Estimated by a model fitted to DFT

Task: estimate the surrogate r²SCAN+rVV10 result for Si₃N₄ (101̄0) [P6₃/m] on a Rb₂Te (111) [Fm3̄m] substrate.
Answer: work of separation (WoS) 0.84 J m-2

Q: What does surrogate r²SCAN+rVV10 give for LaCuOSe (101) [P4/nmm] on a Mg₂Sn (111) [Fm3̄m] substrate?
A: The work of separation (WoS) is 0.95 J m-2.

Q: What does surrogate r²SCAN+rVV10 give for R-3m Sb(0001) on Fd-3m Pd13Te3(111)?
A: The work of separation (WoS) is 1.94 J m-2.

Task: estimate the surrogate r²SCAN+rVV10 result for SmSF (001) [P4/nmm] on a ZnGa₂Se₄ (100) [I4̄] substrate.
Answer: work of separation (WoS) 0.35 J m-2

Task: estimate the surrogate r²SCAN+rVV10 result for Ti₂O (0001) [P3̄m1] on a HfO₂ (100) [Pca2₁] substrate (remark: this method failed a lab check: work of separation).
Answer: work of separation (WoS) 3.18 J m-2

Task: estimate the surrogate r²SCAN+rVV10 result for Cu₁₅Si₄ (110) [I4̄3d] on a Ca₃BiN (110) [Pm3̄m] substrate (remark: this method failed a lab check: work of separation).
Answer: work of separation (WoS) 1.59 J m-2

Q: What does surrogate r²SCAN+rVV10 give for SrIn₂P₂ (0001) [P6₃/mmc] on a Ba₃Nb₂O₈ (0001) [R3̄m] substrate?
A: The work of separation (WoS) is 0.34 J m-2.

Task: estimate the surrogate r²SCAN+rVV10 result for V₃B₄ (001) [Immm] on an AuSn₄ (010) [Ccce] substrate.
Answer: work of separation (WoS) 3.14 J m-2

Q: What does surrogate r²SCAN+rVV10 give for ThSe (100) [Fm3̄m] on a BaSnO₃ (100) [Pm3̄m] substrate (remark: this method failed a lab check: work of separation)?
A: The work of separation (WoS) is 4.14 J m-2.

Task: estimate the surrogate r²SCAN+rVV10 result for In₄Te₃ (010) [Pnnm] on a SrS (100) [Fm3̄m] substrate.
Answer: work of separation (WoS) 0.26 J m-2

Task: estimate the surrogate r²SCAN+rVV10 result for Cr₅B₃ (001) [I4/mcm] on a TiRe (111) [Pm3̄m] substrate.
Answer: work of separation (WoS) 5.78 J m-2

Q: What does surrogate r²SCAN+rVV10 give for Ti₃O (101̄0) [P3̄1c] on a Mo₃Ge (100) [Pm3̄n] substrate?
A: The work of separation (WoS) is 4.51 J m-2.

Task: estimate the surrogate r²SCAN+rVV10 result for ZrSi₂ (010) [Cmcm] on a Ba₃SnO (100) [Pm3̄m] substrate.
Answer: work of separation (WoS) 2.06 J m-2

Task: estimate the surrogate r²SCAN+rVV10 result for CsPbCl₃ (100) [Pm3̄m] on a ZnCr₂O₄ (100) [Fd3̄m] substrate.
Answer: work of separation (WoS) 1.23 J m-2

Q: What does surrogate r²SCAN+rVV10 give for Er (101̄1) [P6₃/mmc] on a Na₂HgO₂ (001) [I4/mmm] substrate (remark: this method failed a lab check: work of separation)?
A: The work of separation (WoS) is 2.86 J m-2.

Task: estimate the surrogate r²SCAN+rVV10 result for Pb (100) [Fm3̄m] on a ZrGe (001) [Pnma] substrate.
Answer: work of separation (WoS) 1.31 J m-2

Q: What does surrogate r²SCAN+rVV10 give for AuSn (0001) [P6₃/mmc] on a V₃S (110) [I4̄2m] substrate?
A: The work of separation (WoS) is 2.2 J m-2.

Task: estimate the surrogate r²SCAN+rVV10 result for I4/mmm TiAl3(001) on P63/mmc Ru(10-11).
Answer: work of separation (WoS) 5.22 J m-2

Q: What does surrogate r²SCAN+rVV10 give for I4/m Zr5Te4(100) on Pm-3m LaCd(110)?
A: The work of separation (WoS) is 1.12 J m-2.

Q: What does surrogate r²SCAN+rVV10 give for Ti₃InN (111) [Pm3̄m] on a ZnGa₂O₄ (111) [Fd3̄m] substrate (remark: this method failed a lab check: work of separation)?
A: The work of separation (WoS) is 3.35 J m-2.

Task: estimate the surrogate r²SCAN+rVV10 result for ScNbO₄ (010) [P2/c] on a Ba₂ZrS₄ (001) [I4/mmm] substrate.
Answer: work of separation (WoS) 1.17 J m-2

Task: estimate the surrogate r²SCAN+rVV10 result for MgO₂H₂ (0001) [P3̄m1] on a PrN (100) [Fm3̄m] substrate.
Answer: work of separation (WoS) 0.72 J m-2

Q: What does surrogate r²SCAN+rVV10 give for Cu₂SnTe₃ (010) [Imm2] on a CsGeI₃ (112̄0) [R3m] substrate (remark: this method failed a lab check: work of separation)?
A: The work of separation (WoS) is 0.28 J m-2.

Task: estimate the surrogate r²SCAN+rVV10 result for Au (111) [Fm3̄m] on an YCuO₂ (101̄0) [P6₃/mmc] substrate (remark: this method failed a lab check: work of separation).
Answer: work of separation (WoS) 1.03 J m-2